Properties predicted by machine learning for known or invented materials (not simulated directly)

cubic TiIr<sub>3</sub>(110)/rhombohedral Y<sub>6</sub>WO<sub>12</sub>(10-11); ML-r²SCAN+rVV10 with HSE06 band edges (remark: this method failed a lab check); electron barrier 0.83 eV
delafossite PtCoO<sub>2</sub>(0001)/orthorhombic AgCu<sub>2</sub>PS<sub>4</sub>(010); ML-r²SCAN+rVV10 with HSE06 band edges (remark: this method failed a lab check); electron barrier 1.78 eV
cubic HoTe(100)/hexagonal BaNiO3(11-20) stack; ML-r²SCAN+rVV10 with HSE06 band edges (remark: this method failed a lab check; 4f levels left out); electron barrier 0.46 eV
cubic Pd<sub>3</sub>Sn(111)/trigonal ThCu<sub>2</sub>P<sub>2</sub>(0001); ML-r²SCAN+rVV10 with HSE06 band edges (remark: this method failed a lab check); electron barrier -0.03 eV
Im-3m Na(100) on Ia-3 Dy2O3(110); ML-r²SCAN+rVV10 with HSE06 band edges (remark: this method failed a lab check; 4f levels left out); electron barrier 1.15 eV
face-centered cubic Pd(111)/orthorhombic CaSnO<sub>3</sub>(001); ML-r²SCAN+rVV10 with HSE06 band edges (remark: this method failed a lab check); electron barrier 1.17 eV
Pnnm CuSe2(010) on Pnnm Bi2O2S(021); ML-r²SCAN+rVV10 with HSE06 band edges (remark: this method failed a lab check); electron barrier 0.67 eV
tetragonal Nb<sub>4</sub>O<sub>5</sub>(201)/hexagonal K<sub>3</sub>Sb(0001), lattice match 3; ML-r²SCAN+rVV10 with HSE06 band edges (remark: this method failed a lab check); electron barrier -0.21 eV